# Surrogate-model predictions for known or invented materials (not first-principles results)

We ran ML-r2SCAN+rVV10 on Pb(111) on C(0001) (graphite structure) (remark: this method failed a lab check) and found that its work of interfacial separation per unit area is 0.37 J m-2. When Li3Sb(100) [Fm-3m] on a HfSe3(001) [P2_1/m] substrate, coincidence cell 2 is calculated with ML-r2SCAN+rVV10 (remark: this method failed a lab check), the interface separation energy is 0.81 J m-2. We ran ML-HSE on Cu1 O3 Zn2 (101) (space group No. 6) (from the bulk band edges) and found that its E_vac − E_VBM is 6.37 eV. We ran ML-r²SCAN on a neutral S vacancy in CaCu2BS4 (space group I-42m) (S-rich) and found that its ΔE_f is 1.73 eV. When the SrSn0.5Hf0.5O3/PbGe0.75Zr0.25O3 interface on BaSnO3(001) is calculated with an ML model of a dielectric-dependent hybrid + SOC (remark: this method failed a lab check), the conduction-band edge of PbZr0.25Ge0.75O3 above that of SrHf0.5Sn0.5O3 is -2.35 eV. When InAs/MgSe0.25Te0.75 on InP(001) is calculated with ML-HSE06 + SOC (remark: this method failed a lab check), the valence-band edge of InAs above that of MgSe0.25Te0.75 is 0.70 eV. We ran an ML model of a dielectric-dependent hybrid + SOC on the β-Al0.25In0.25Ga1.5O3/β-Al1.25In0.5Ga0.25O3 interface on β-Al0.25In0.25Ga1.5O3(010) (remark: this method failed a lab check) and found that its valence-band edge of β-Al0.25In0.25Ga1.5O3 above that of β-Al1.25In0.5Ga0.25O3 is 0.17 eV. We ran ML-r²SCAN on glassy SiYTaON (13.7 at.% Si, 13 at.% Y, 8.4 at.% Ta, 58.3 at.% O and 6.5 at.% N) (remark: a learned potential made the glass) and found that its E_form is -3.05 eV atom⁻¹.